# Output of a DFT surrogate for known or invented materials

Crystal; Theory; Remark; Result
amorphous Ti0.9Zr0.1O2 on InAlAs2; ML-r2SCAN with hybrid band edges; "a learned potential made the glass; this method failed a lab check"; electron barrier from InAlAs2 into Ti0.9Zr0.1O2 0.42 eV
a-Ge0.8Si0.2O2 deposited on 4H-SiC; ML-r2SCAN with hybrid band edges; "a learned potential made the glass; this method failed a lab check"; electron barrier from 4H-SiC into Ge0.8Si0.2O2 0.52 eV
a-Lu0.6Be0.4O1.5 deposited on SiGe; ML-r2SCAN with hybrid band edges; "a learned potential made the glass; this method failed a lab check"; electron barrier from SiGe into Lu0.6Be0.4O1.5 2.58 eV
a-Zr0.7Nb0.3O2.15 deposited on SiGe; ML-r2SCAN with hybrid band edges; "a learned potential made the glass; this method failed a lab check"; electron barrier from SiGe into Zr0.7Nb0.3O2.15 0.95 eV
a-La2Si2O7 deposited on 1L WS2; ML-r2SCAN with hybrid band edges; "a learned potential made the glass; this method failed a lab check"; electron barrier from WS2 into La2Si2O7 3.00 eV
a-Ga2Zr2O7 deposited on InGaAs2; ML-r2SCAN with hybrid band edges; "a learned potential made the glass; this method failed a lab check"; electron barrier from InGaAs2 into Ga2Zr2O7 2.08 eV
a-Ba0.9Al0.1O1.05 deposited on GaN; ML-r2SCAN with hybrid band edges; "a learned potential made the glass; this method failed a lab check"; electron barrier from GaN into Ba0.9Al0.1O1.05 0.92 eV
a-Hf0.8Ga0.2O1.38N0.35 deposited on GaN; ML-r2SCAN with hybrid band edges; "a learned potential made the glass; this method failed a lab check"; electron barrier from GaN into Hf0.8Ga0.2O1.38N0.35 1.31 eV
a-La0.6Sc0.4O1.5 deposited on GaN; ML-r2SCAN with hybrid band edges; "a learned potential made the glass; this method failed a lab check"; electron barrier from GaN into La0.6Sc0.4O1.5 1.73 eV
amorphous Si1O1.22N0.52 on monolayer MoS2; ML-r2SCAN with hybrid band edges; "a learned potential made the glass; this method failed a lab check"; electron barrier from MoS2 into Si1O1.22N0.52 2.70 eV
a-B0.8Hf0.2O1.6 deposited on 1L MoS2; ML-r2SCAN with hybrid band edges; "a learned potential made the glass; this method failed a lab check"; electron barrier from MoS2 into B0.8Hf0.2O1.6 3.09 eV
a-Ta0.7Y0.3O2.2 deposited on GaN; ML-r2SCAN with hybrid band edges; "a learned potential made the glass; this method failed a lab check"; electron barrier from GaN into Ta0.7Y0.3O2.2 1.49 eV
amorphous Sc0.8Nb0.2O1.7 on 4H-SiC; ML-r2SCAN with hybrid band edges; "a learned potential made the glass; this method failed a lab check"; electron barrier from 4H-SiC into Sc0.8Nb0.2O1.7 0.11 eV
a-Hf2Ga2O9 deposited on 4H-SiC; ML-r2SCAN with hybrid band edges; "a learned potential made the glass; this method failed a lab check"; electron barrier from 4H-SiC into Hf2Ga2O9 0.42 eV
a-Zr0.7In0.3O1.13N0.48 deposited on 4H-SiC; ML-r2SCAN with hybrid band edges; "a learned potential made the glass; this method failed a lab check"; electron barrier from 4H-SiC into Zr0.7In0.3O1.13N0.48 -0.80 eV
amorphous BDyO3 on 4H-SiC; ML-r2SCAN with hybrid band edges; "a learned potential made the glass; this method failed a lab check; 4f levels left out"; electron barrier from 4H-SiC into BDyO3 1.34 eV
a-Zr0.8Mg0.2O1.8 deposited on GaAs; ML-r2SCAN with hybrid band edges; "a learned potential made the glass; this method failed a lab check"; electron barrier from GaAs into Zr0.8Mg0.2O1.8 1.69 eV
a-Nb0.9Hf0.1S2.45 deposited on 1L WS2; ML-r2SCAN with hybrid band edges; "a learned potential made the glass; this method failed a lab check"; electron barrier from WS2 into Nb0.9Hf0.1S2.45 0.39 eV
a-Zr0.9Y0.1O1.95 deposited on InP; ML-r2SCAN with hybrid band edges; "a learned potential made the glass; this method failed a lab check"; electron barrier from InP into Zr0.9Y0.1O1.95 2.13 eV
a-Y0.7B0.3O1.5 deposited on 1L MoS2; ML-r2SCAN with hybrid band edges; "a learned potential made the glass; this method failed a lab check"; electron barrier from MoS2 into Y0.7B0.3O1.5 3.52 eV
a-Ta0.9Be0.1O2.01N0.22 deposited on SiGe3; ML-r2SCAN with hybrid band edges; "a learned potential made the glass; this method failed a lab check"; electron barrier from SiGe3 into Ta0.9Be0.1O2.01N0.22 1.09 eV
a-Ta0.8Mg0.2O2.2 deposited on GaN; ML-r2SCAN with hybrid band edges; "a learned potential made the glass; this method failed a lab check"; electron barrier from GaN into Ta0.8Mg0.2O2.2 1.45 eV
a-Mg0.9Hf0.1O1.1 deposited on 1L MoS2; ML-r2SCAN with hybrid band edges; "a learned potential made the glass; this method failed a lab check"; electron barrier from MoS2 into Mg0.9Hf0.1O1.1 3.03 eV
a-Ti0.8B0.2O1.63N0.18 deposited on 1L MoS2; ML-r2SCAN with hybrid band edges; "a learned potential made the glass; this method failed a lab check"; electron barrier from MoS2 into Ti0.8B0.2O1.63N0.18 0.52 eV
a-La0.9Ho0.1O1.5 deposited on GaAs; ML-r2SCAN with hybrid band edges; "a learned potential made the glass; this method failed a lab check; 4f levels left out"; electron barrier from GaAs into La0.9Ho0.1O1.5 1.92 eV
a-Lu0.8Pr0.2O1.5 deposited on GaN; ML-r2SCAN with hybrid band edges; "a learned potential made the glass; this method failed a lab check; 4f levels left out"; electron barrier from GaN into Lu0.8Pr0.2O1.5 1.37 eV
amorphous Ti0.9Dy0.1O1.95 on 4H-SiC; ML-r2SCAN with hybrid band edges; "a learned potential made the glass; this method failed a lab check; 4f levels left out"; electron barrier from 4H-SiC into Ti0.9Dy0.1O1.95 -0.42 eV
a-Ga0.6Nb0.4O1.9 deposited on 4H-SiC; ML-r2SCAN with hybrid band edges; "a learned potential made the glass; this method failed a lab check"; electron barrier from 4H-SiC into Ga0.6Nb0.4O1.9 0.03 eV
a-Zr0.9Ti0.1O2 deposited on 4H-SiC; ML-r2SCAN with hybrid band edges; "a learned potential made the glass; this method failed a lab check"; electron barrier from 4H-SiC into Zr0.9Ti0.1O2 0.15 eV
a-Be0.8Ti0.2O1.2 deposited on 1L MoS2; ML-r2SCAN with hybrid band edges; "a learned potential made the glass; this method failed a lab check"; electron barrier from MoS2 into Be0.8Ti0.2O1.2 2.09 eV
a-Al0.7Si0.3N1.1 deposited on Ga2AsSb; ML-r2SCAN with hybrid band edges; "a learned potential made the glass; this method failed a lab check"; electron barrier from Ga2AsSb into Al0.7Si0.3N1.1 1.89 eV
a-Al0.8B0.2O1.09N0.27 deposited on GaN; ML-r2SCAN with hybrid band edges; "a learned potential made the glass; this method failed a lab check"; electron barrier from GaN into Al0.8B0.2O1.09N0.27 2.72 eV